ML estimates for possibly hypothetical materials (not calculations).

formula; method; remark; result
Ca0.7Ti0.3O1.3 in contact with GaN; ML-r2SCAN with hybrid band edges; "a learned potential made the glass; this method failed a lab check"; conduction band offset ΔE_c (positive if lower in GaN) 1.56 eV
amorphous Ga0.8Hf0.2O1.6 on Ge; ML-r2SCAN with hybrid band edges; "a learned potential made the glass; this method failed a lab check"; conduction band offset ΔE_c (positive if lower in Ge) 0.89 eV
Be0.9Ga0.1O1.05 in contact with GaN; ML-r2SCAN with hybrid band edges; "a learned potential made the glass; this method failed a lab check"; conduction band offset ΔE_c (positive if lower in GaN) 2.56 eV
amorphous Mg0.7Hf0.3O1.3 on monolayer WSe2; ML-r2SCAN with hybrid band edges; "a learned potential made the glass; this method failed a lab check"; conduction band offset ΔE_c (positive if lower in WSe2) 2.32 eV
amorphous La0.8Y0.2O1.09N0.27 on SiGe3; ML-r2SCAN with hybrid band edges; "a learned potential made the glass; this method failed a lab check"; conduction band offset ΔE_c (positive if lower in SiGe3) 1.50 eV
Hf0.6Sr0.4O1.6 in contact with single-layer WS2; ML-r2SCAN with hybrid band edges; "a learned potential made the glass; this method failed a lab check"; conduction band offset ΔE_c (positive if lower in WS2) 3.13 eV
Y2Mg2O5 in contact with 4H-SiC; ML-r2SCAN with hybrid band edges; "a learned potential made the glass; this method failed a lab check"; conduction band offset ΔE_c (positive if lower in 4H-SiC) -0.04 eV
amorphous P0.7Be0.3O2.05 on GaN; ML-r2SCAN with hybrid band edges; "a learned potential made the glass; this method failed a lab check"; conduction band offset ΔE_c (positive if lower in GaN) 4.74 eV
Ge0.9Ta0.1O2.05 in contact with SiGe; ML-r2SCAN with hybrid band edges; "a learned potential made the glass; this method failed a lab check"; conduction band offset ΔE_c (positive if lower in SiGe) 1.02 eV
amorphous Ta0.9La0.1O2.4 on Ge; ML-r2SCAN with hybrid band edges; "a learned potential made the glass; this method failed a lab check"; conduction band offset ΔE_c (positive if lower in Ge) 1.73 eV
Y2Hf2O7 in contact with InAs; ML-r2SCAN with hybrid band edges; "a learned potential made the glass; this method failed a lab check"; conduction band offset ΔE_c (positive if lower in InAs) 3.38 eV
amorphous N0.8La0.2O2.3 on GaN; ML-r2SCAN with hybrid band edges; "a learned potential made the glass; this method failed a lab check"; conduction band offset ΔE_c (positive if lower in GaN) 2.50 eV
amorphous Al0.6Ga0.4O1.5 on monolayer MoSe2; ML-r2SCAN with hybrid band edges; "a learned potential made the glass; this method failed a lab check"; conduction band offset ΔE_c (positive if lower in MoSe2) 0.72 eV
CaHfO3 in contact with Si; ML-r2SCAN with hybrid band edges; "a learned potential made the glass; this method failed a lab check"; conduction band offset ΔE_c (positive if lower in Si) 1.61 eV
P0.6Ca0.4O1.9 in contact with 4H-SiC; ML-r2SCAN with hybrid band edges; "a learned potential made the glass; this method failed a lab check"; conduction band offset ΔE_c (positive if lower in 4H-SiC) 3.28 eV
GexSn1−xO2 (x = 0.9) in contact with 3C-SiC; ML-r2SCAN with hybrid band edges; "a learned potential made the glass; this method failed a lab check"; conduction band offset ΔE_c (positive if lower in 3C-SiC) 0.38 eV
Si0.7Zr0.3O1.45N0.36 in contact with GaN; ML-r2SCAN with hybrid band edges; "a learned potential made the glass; this method failed a lab check"; conduction band offset ΔE_c (positive if lower in GaN) 2.55 eV
Dy0.6Ga0.4O1.5 in contact with 3C-SiC; ML-r2SCAN with hybrid band edges; "a learned potential made the glass; this method failed a lab check; 4f levels left out"; conduction band offset ΔE_c (positive if lower in 3C-SiC) 2.06 eV
amorphous Al0.8B0.2O1.5 on GaN; ML-r2SCAN with hybrid band edges; "a learned potential made the glass; this method failed a lab check"; conduction band offset ΔE_c (positive if lower in GaN) 3.06 eV
amorphous Y1O1.09N0.27 on Ge; ML-r2SCAN with hybrid band edges; "a learned potential made the glass; this method failed a lab check"; conduction band offset ΔE_c (positive if lower in Ge) 1.84 eV
Ti0.6Zn0.4O1.6 in contact with Si; ML-r2SCAN with hybrid band edges; "a learned potential made the glass; this method failed a lab check"; conduction band offset ΔE_c (positive if lower in Si) 0.40 eV
La0.8Ti0.2O1.6 in contact with Si3Ge; ML-r2SCAN with hybrid band edges; "a learned potential made the glass; this method failed a lab check"; conduction band offset ΔE_c (positive if lower in Si3Ge) 2.08 eV
Nb0.8Ba0.2O2.2 in contact with 4H-SiC; ML-r2SCAN with hybrid band edges; "a learned potential made the glass; this method failed a lab check"; conduction band offset ΔE_c (positive if lower in 4H-SiC) -0.16 eV
Ga2O3 in contact with SiGe3; ML-r2SCAN with hybrid band edges; "a learned potential made the glass; this method failed a lab check"; conduction band offset ΔE_c (positive if lower in SiGe3) -0.05 eV
Si0.9Ho0.1O1.95 in contact with 4H-SiC; ML-r2SCAN with hybrid band edges; "a learned potential made the glass; this method failed a lab check; 4f levels left out"; conduction band offset ΔE_c (positive if lower in 4H-SiC) 2.66 eV
Ga0.5Zr0.5O1.5N0.17 in contact with Ge; ML-r2SCAN with hybrid band edges; "a learned potential made the glass; this method failed a lab check"; conduction band offset ΔE_c (positive if lower in Ge) 1.70 eV
Al0.6Si0.4N1.13 in contact with 4H-SiC; ML-r2SCAN with hybrid band edges; "a learned potential made the glass; this method failed a lab check"; conduction band offset ΔE_c (positive if lower in 4H-SiC) 0.81 eV
Y0.8Si0.2O1.6 in contact with single-layer MoTe2; ML-r2SCAN with hybrid band edges; "a learned potential made the glass; this method failed a lab check"; conduction band offset ΔE_c (positive if lower in MoTe2) 2.83 eV
Y0.9Sc0.1O1.5 in contact with GaN; ML-r2SCAN with hybrid band edges; "a learned potential made the glass; this method failed a lab check"; conduction band offset ΔE_c (positive if lower in GaN) 1.38 eV
amorphous Al0.5Ca0.5O0.91N0.23 on GaN; ML-r2SCAN with hybrid band edges; "a learned potential made the glass; this method failed a lab check"; conduction band offset ΔE_c (positive if lower in GaN) 1.46 eV
Hf0.8Tl0.2O1.9 in contact with single-layer WS2; ML-r2SCAN with hybrid band edges; "a learned potential made the glass; this method failed a lab check"; conduction band offset ΔE_c (positive if lower in WS2) 1.71 eV
Ga0.6Ti0.4O1.7 in contact with GaN; ML-r2SCAN with hybrid band edges; "a learned potential made the glass; this method failed a lab check"; conduction band offset ΔE_c (positive if lower in GaN) 1.17 eV